At the ML-r²SCAN level, Sr8Au2Te5Cl30 (space group #2) shows a bulk elastic modulus of 15.2 GPa. According to ML-HSE06 + SOC, the interface of Hg0.5625Cd0.3125Mg0.125S0.375Se0.625 with Ga0.625Al0.375Sb (substrate: InP(001)) (remark: this method failed a lab check) has a band offset VBM(Hg0.5625Cd0.3125Mg0.125S0.375Se0.625) − VBM(Al0.375Ga0.625Sb) of -1.24 eV.